Estimates, from a fitted model

# ML-estimated lattice thermal conductivity [W/mK]; ML-estimated shear modulus [GPa]; ML-estimated bulk modulus K [GPa]
GdCo$_{2}$P$_{2}$ 9, 80, 112
Pd$_{0.99}$Rh$_{0.01}$Si$_{2}$ 13, 49, 140
Sr$_{3}$InAs$_{2}$ 1.3, 24, 40.0
Ba$_{0.92}$Fe$_{3.84}$Os$_{0.16}$Sb$_{12.04}$ 1.8, 54, 92
ErHfSb 5.6, 40, 87
KBaYGeTe$_{4}$ 0.69, 16, 26.0
Sr3BSb3 1.3, 19, 33.6
HfSiCo$_{2}$ 14, 100, 199